Estimates for ideal, clean interfaces

## Pm-3m CsHgF3(100) on R-3 ScCl3(0001)
estimated r2SCAN+rVV10 results
work of separation: 0.3 J/m²

## hexagonal NbN(10$\bar{1}$0) on cubic ScB$_{12}$(111)
estimated r2SCAN+rVV10 results
work of separation: 2.9 J/m²

## monoclinic BiVO$_4$(11$\bar{1}$) on orthorhombic Ca$_2$Si(100)
estimated r2SCAN+rVV10 results
work of separation: 1.7 J/m²

## TiN(001) deposited on MoN-terminated δ-MoN-structured MoN(11$\bar{2}$0)
estimated r2SCAN+rVV10 results
remark: this method has passed no lab check, and failed one on pairs that react
work of separation: 3.3 J/m²

## tetragonal TiGa$_3$(101) on hexagonal MoC(11$\bar{2}$0)
estimated r2SCAN+rVV10 results
work of separation: 3.5 J/m²

## Pm-3m Po(100) on P63/mmc Hf(0001)
estimated r2SCAN+rVV10 results
work of separation: 2.7 J/m²

## tetragonal ZnSnAs$_2$(100) on rhombohedral NaInSe$_2$(10$\bar{1}$4)
estimated r2SCAN+rVV10 results
work of separation: 0.7 J/m²

## body-centered cubic Ta(100) on trigonal Pr$_2$O$_2$Se(01$\bar{1}$1)
estimated r2SCAN+rVV10 results
remark: this method failed a lab check: work of separation
work of separation: 1.9 J/m²

## tetragonal CoPt(101) on orthorhombic V$_2$B$_3$(010)
estimated r2SCAN+rVV10 results
work of separation: 4.6 J/m²

## body-centered cubic Mo(110) on pyrite-type PtAs$_2$(110)
estimated r2SCAN+rVV10 results
remark: this method failed a lab check: work of separation
work of separation: 3.6 J/m²

## cubic Ir(110) on hexagonal PtSb(10$\bar{1}$1)
estimated r2SCAN+rVV10 results
work of separation: 3.6 J/m²

## hexagonal YSi$_2$(11$\bar{2}$0) on cubic YbHg(110)
estimated r2SCAN+rVV10 results
work of separation: 1.7 J/m²

## face-centered cubic Rh(100) on a rhombohedral RbLaS2(0001) substrate
estimated r2SCAN+rVV10 results
remark: this method failed a lab check: work of separation
work of separation: 0.4 J/m²

## bcc Cr(110) on body-centered cubic Ta(100)
estimated r2SCAN+rVV10 results
work of separation: 3.8 J/m²

## B2 YbIn(110) on cubic YB$_{12}$(111)
estimated r2SCAN+rVV10 results
work of separation: 3.5 J/m²

## ζ-Fe2N-type W$_2$C(010) on hexagonal Li$_3$As(10$\bar{1}$1)
estimated r2SCAN+rVV10 results
remark: this method failed a lab check: work of separation
work of separation: 2.1 J/m²